Q: What does ML-r2SCAN give for GdUSe₄ (Imm2)?
A: The G-modulus is 33.7 GPa.

Task: estimate the ML-r2SCAN result for SrTeSe₃ (Pnma).
Answer: G-modulus 16.2 GPa

Q: What does ML-r²SCAN+rVV10 give for Rb₂SrCaP₂ (Pmc2₁)?
A: The G-modulus is 13.7 GPa.

Task: estimate the ML-r2SCAN result for W3Zn3N (P-3).
Answer: G-modulus 107 GPa

Q: What does ML-r2SCAN give for Zr₂Ga₁₃Fe₂Cu₃Pd (P4/mmm)?
A: The G-modulus is 57 GPa.

Task: estimate the ML-r2SCAN result for U₃Co₇B₂ (P6₃/mmc).
Answer: G-modulus 98 GPa

Q: What does ML-r2SCAN give for Tl2Zn(CO3)2 (R-3)?
A: The G-modulus is 15.0 GPa.

Task: estimate the ML-r2SCAN result for HfZrFe₂Ru₂Si₂ (P4̄m2).
Answer: G-modulus 120 GPa